Estimates, from a fitted model

Columns: ML-estimated bulk modulus [GPa]; ML-estimated temperature of fusion [K]; ML-estimated Debye temperature [K]; ML-estimated enthalpy of formation [eV/at.]
Cu$_{0.3}$Tb$_{0.7}$Te$_2$: 55 1300 190 -0.99
Pt$_2$W$_7$Ce (I4/mmm, #139): 250 2600 274 -0.15
Lu$_{10}$Ni$_{2.61}$Al$_{1.39}$: 62 1200 196 -0.35
Ca$_6$Sr$_4$Sb$_7$AsO$_{22}$: 53 1300 302 -2.45
Zr$_{0.82}$Mn$_{0.18}$O$_2$: 190 2200 550 -3.45
TiW$_2$O$_8$: 79 1600 336 -2.46
Fe$_9$Al$_2$ZrGe$_7$: 170 1400 473 -0.29
Cr$_2$ZnTe$_4$: 57 1300 216 -0.47
As$_{0.83}$Nb$_{0.94}$Ta$_{0.06}$: 150 2100 386 -0.68
Bi$_5$Pr$_4$: 60 1600 173 -1.02
Fe$_{2.71}$Au$_{1.29}$: 140 1400 273 0.09
Al$_{0.51}$Fe$_{0.49}$HO$_2$: 150 1200 722 -2.02
Zn$_2$CdKF$_7$: 68 1100 336 -2.68
Li$_{4.95}$Na$_{0.05}$SbO$_5$: 90 1500 619 -2.13
ErMgNbNiO6: 170 2000 498 -2.91
NiCl$_2$O$_8$: 31 600 338 -0.33
Pt$_3$PbO$_4$: 170 1500 252 -0.64
Ga3BN4: 220 1900 707 -0.78
Mg$_3$Sb: 39 1100 303 -0.30
SbO$_2$F: 64 1200 399 -1.76
AlRbSi$_2$O$_6$: 55 1600 496 -3.14
DyCr₂B₂C (I4/mmm): 180 2100 549 -0.49
LuK$_3$As$_2$O$_8$: 53 1500 338 -2.33
La0.1Ce0.9: 21 840 133 -0.09